Surrogate-model predictions

{"formula": "Pm-3m ScPt(110) on Pa-3 CuS2(110)", "xc": "surrogate r2SCAN+rVV10", "work of separation [J/m²]": 3.01}
{"formula": "P6/mmm CoSn(10-10) on Fm-3m Co2MnSi(111)", "xc": "surrogate r2SCAN+rVV10", "work of separation [J/m²]": 3.86}
{"formula": "La(111)–MoB2(10−14) (rhombohedral MoB2 structure) interface", "xc": "surrogate r2SCAN+rVV10", "remark": "this method has passed no lab check, and failed one on pairs that react", "work of separation [J/m²]": 3.19}
{"formula": "CsCl-type NdCd(110) grown on orthorhombic Nb2C(100)", "xc": "surrogate r2SCAN+rVV10", "work of separation [J/m²]": 2.88}
{"formula": "tetragonal Sn(101) grown on hexagonal HfB2(11-20)", "xc": "surrogate r2SCAN+rVV10", "work of separation [J/m²]": 2.5}
{"formula": "Pnnm PtO2(100) on F-43m InSb(110)", "xc": "surrogate r2SCAN+rVV10", "work of separation [J/m²]": 2.25}
{"formula": "cubic CoSi2(110) grown on B2 VTc(110)", "xc": "surrogate r2SCAN+rVV10", "work of separation [J/m²]": 4.82}
{"formula": "B2 ErMg(100) grown on rhombohedral GeSb2Te4(0001)", "xc": "surrogate r2SCAN+rVV10", "remark": "this method failed a lab check: work of separation", "work of separation [J/m²]": 2.49}